ML estimates

With ML-r2SCAN, we obtain for CoGa4La (space group #51) an imaginary part of the dielectric function at 633 nm of 30.4.

Calculations on SrRh2SiP (space group I4mm) with ML-r2SCAN yield an imaginary part of the dielectric function at 633 nm of 14.4.

Calculations on GaMg6 (space group #12) with ML-r2SCAN yield an imaginary part of the dielectric function at 633 nm of 15.4.

Calculations on BaCa2F (space group #227) with ML-r²SCAN+rVV10 yield an imaginary part of the dielectric function at 633 nm of 6.0.

With ML-r2SCAN, we obtain for In2MgPd4Sn (space group #189) an imaginary part of the dielectric function at 633 nm of 11.1.

Calculations on Ru4SbSc3 (space group #229) with ML-r2SCAN yield an imaginary part of the dielectric function at 633 nm of 14.9.

Calculations on Mo12Rh (space group R-3m) with ML-r2SCAN yield an imaginary part of the dielectric function at 633 nm of 35.5.

Calculations on Hf3Ir2Zn3 (space group P-62m) with ML-r2SCAN yield an imaginary part of the dielectric function at 633 nm of 19.2.